Machine-learning estimates, not calculations

At the ML-r2SCAN+rVV10 level, Pm-3m LiTl(111) on R-3 ZnSnF6(01-12) (remark: this method failed a lab check: work of separation) shows a W_sep of 1.1 J/m^2.

According to ML-r2SCAN+rVV10, I41md NbP(001) on P63/mmc RhTe(10-10) has a W_sep of 2.7 J/m^2.

At the ML-r2SCAN+rVV10 level, P21212 Pd7Se4(100) on P63/mmc Re(10-11) shows a W_sep of 4 J/m^2.

According to ML-r2SCAN+rVV10, Cr(110) bonded to V-ended A15-type V3Si(111) (remark: this method has passed no lab check, and failed one on pairs that react) has a W_sep of 4.1 J/m^2.

At the ML-r2SCAN+rVV10 level, Pm-3m AuZn(110) on Im-3m Li(110) shows a W_sep of 2.1 J/m^2.

At the ML-r2SCAN+rVV10 level, I41/amd YSi2(001) on Fm-3m CaSe(100) (remark: this method failed a lab check: work of separation) shows a W_sep of 0.5 J/m^2.

According to ML-r2SCAN+rVV10, P63/mmc InGaO3(0001) on P-3m1 Ag2BaS2(0001) has a W_sep of 0.4 J/m^2.

According to ML-r2SCAN+rVV10, Fm-3m ZrC(100) on P4/nmm LaOBr(001) (remark: this method failed a lab check: work of separation) has a W_sep of 0.4 J/m^2.